Surrogate-model predictions

wurtzite OZn, complex formed by barium at the zinc position and silicon at the zinc position
functional: surrogate DFT-HSE06
association energy (neutral defects, isolated defects minus complex): 0.23 eV

alpha-quartz SiO2 (space group P3221), Cd on Si's site next to Zn on Si's site
functional: estimated DFT-HSE06
remark: shallow levels aren't counted
E(-2/-3) - E_VBM: 4.05 eV